Calculated results with some random noise added

At the approximate hybrid DFT (HSE06) level, a nearest-neighbor C_O–N_O pair in alpha-Al2O3 shows a complex binding energy (positive means attraction) for C_O^{-} + N_O^{-} -> (C_O–N_O)^{2-} of -0.64 eV.
According to approximate hybrid DFT (HSE06), a nearest-neighbor Ca_Zr–Va_O pair in m-ZrO2 has an ε(-/2-) − E_v of 5.18 eV.
At the approximate hybrid DFT (HSE06) level, Al on Hf's site next to a vacancy of O in monoclinic HfO2 in P21/c shows a complex binding energy (positive means attraction) for Al_Hf^{-} + Va_O^{2+} -> (Al_Hf–Va_O)^{+} of 1.06 eV.
According to approximate hybrid DFT (HSE06), a nearest-neighbor Sn_Si–Li_i pair in alpha-quartz SiO2 (remark: the host may rearrange around Sn_Si–Li_i(-1)) has an acceptor ionization energy (0/-) of 5.28 eV.
At the approximate hybrid DFT (HSE06) level, a nearest-neighbor Sb_Ge–O_i pair in diamond-cubic Ge shows a complex binding energy (positive means attraction) for neutral pair from neutral constituents of 0.01 eV.
At the approximate hybrid DFT (HSE06) level, Mn interstitial migration in LaAlO3 in R-3c (rhombohedral, neutral, unpaired electrons: 1) shows a migration barrier E_m in the [1 2 -1] direction of 2.01 eV.
At the approximate hybrid DFT (HSE06) level, a nearest-neighbor N_i–N_i pair in 4H-SiC (remark: N_i can rearrange into a lower defect) shows a complex binding energy (positive means attraction) for neutral pair from neutral constituents of 2.93 eV.
At the approximate hybrid DFT (HSE06) level, a nearest-neighbor Al_La–F_O pair in hexagonal La2O3 in P-3m1 (remark: a level of Al_La–F_O(-1) may be missing; a level of F_O(0) may be missing) shows a complex binding energy (positive means attraction) for Al_La^{-} + F_O^{0} -> (Al_La–F_O)^{-} of 0.3 eV.